The numbers that follow are not calculations or measurements: all are machine-learned estimates of what the specified method would give. Some random noise has been added.

The binding energy (neutral defects, > 0 is attractive) that ML-predicted HSE06 assigns to a pair made of a H-for-S substitution and an O interstitial defect in cubic ZnS is about 3.8 eV.
The ML-predicted r2SCAN+rVV10 relaxed work of separation for Bi (0001) on baddeleyite-structured ZrO₂ (001) with boron impurities at 1.9e14 cm⁻² where the two meet (remark: this method failed a lab check: a work of adhesion's change between two substrates) is 0.30 J/m2.
With exchange and correlation described by ML-predicted r2SCAN+rVV10, the relaxed work of separation (cost per unit area of detaching the film, with the impurity on the more favourable face) for the Bi (0001)/Sc-terminated ScB₂ (0001) stack with oxygen at a coverage of 0.57 ML between the layers (remark: this method has passed no lab check, and failed one on pairs that react) is 0.92 J/m2.
ML-predicted HSE06 predicts the binding energy of the complex for neutral defects (energy cost of separating the pair) for substitutional O complexed with substitutional Ta in Si-I to be 2.7 eV.
Evaluating the Eb (positive if bound) for neutral defects for v(Ge)–Zr(Ge) in zinc blende Si₀.₅Ge₀.₅ (an ordered alloy) with ML-predicted HSE06 gives about 2.9 eV.
In the case of the Cu (001)/MgCO₃ (101̄4) stack with fluorine at 9.9 atoms per nm² between the layers (remark: this method failed a lab check: a work of adhesion's change between two substrates), the impurity-modified work of separation from ML-predicted r2SCAN+rVV10 is 0.44 J/m2.
The entry for a layer of Cu (111) on a substrate of rutile-structured TiO₂ (110) with 11.8 boron atoms per square nanometre sandwiched between them (remark: this method failed a lab check: a work of adhesion's change between two substrates) records the ML-predicted r2SCAN+rVV10 relaxed work of separation (impurity left on the energetically preferred surface) as 1.2 J/m2.
Evaluating the complex binding energy (isolated defects minus complex) for neutral pair from neutral constituents for Na on Ge's site next to Ta on Ge's site in zinc-blende SiGe (F-43m, an ordered alloy) with ML-predicted HSE06 gives about 1.3 eV.
Our ML-predicted r2SCAN estimate of the segregation energy (final minus initial energy as the dopant leaves the semiconductor interior for the best interface site) for an extra molybdenum atom between lattice sites at the boundary between Si (001) and a film of La₅Si₃ (relaxed from COD 1531377) (remark: an idealized interface) is about -1.7 eV.
In ML-predicted HSE06, the pairing energy (positive means attraction) for neutral defects associated with Ta at an interstitial site complexed with W at an interstitial site in ordered Hf₀.₅Zr₀.₅O₂ (Pc, no. 7, ordered alloy) is 1.0 eV.
Checked the ML-predicted r2SCAN interface segregation energy for interstitial aluminum at the interface of Si (001) with an overlayer of RhSb (remark: an idealized interface) and got -2.9 eV.
ML-predicted HSE06 binding energy of the complex (neutral defects, positive = bound) for the aluminum-gold pair (Al_In–Au_i) in zinc blende indium phosphide (F-43m): 0.1 eV.
Estimated work of separation after relaxation for the Sn (100)/MoO₂ (010) stack with phosphorus impurities at 8.4e14 cm⁻² between the layers (remark: not checked against measurements) (ML-predicted r2SCAN): 0.3 J/m2.
